According to ML-r2SCAN+U+rVV10, tetragonal CrZrTiO₆ (space group P4₂nm, #102) has an effective mass of a hole (m*_h) of 2.44 m₀.

At the ML-r2SCAN+U level, monoclinic Zr₂GeO₆ (space group P2₁, #4) shows an elastic shear modulus of 78 GPa.

According to ML-r2SCAN meta-GGA, monoclinic Ba₂Pd₆GaSi (space group C2/m, #12) has a predicted bandgap of 0.00 eV.

According to ML-RPBE, the (111) surface of Sr7Ge3O2 (space group Cmmm) has an energy of nitrogen adsorption with the revised Perdew–Burke–Ernzerhof (RPBE) functional of -0.23 eV.

At the ML-r2SCAN+rVV10 with HSE06 band edges level, CuZn (110) deposited on MgWO₄ (−111) (wolframite structure) shows an n-type Schottky barrier height of 0.72 eV.

At the ML-HSE06 + SOC level, the In₀.₁₂₅Ga₀.₈₇₅As₀.₆₂₅Sb₀.₃₇₅/MgSSe (Se content 37.5%) heterojunction grown on InP(001) (remark: this method failed a lab check) shows a valence band step from MgS₀.₆₂₅Se₀.₃₇₅ to In₀.₁₂₅Ga₀.₈₇₅As₀.₆₂₅Sb₀.₃₇₅ of 2.35 eV.

According to ML-r2SCAN meta-GGA, monoclinic ZrSn₃O₈ (space group P2/c, #13) has a predicted bandgap of 2.98 eV.

According to ML-r2SCAN meta-GGA, the rhombohedral Ti₆Mn₂Pt₃Au₄S₁₈ (11-20) surface (space group R3m, #160) has a work function φ of 5.37 eV.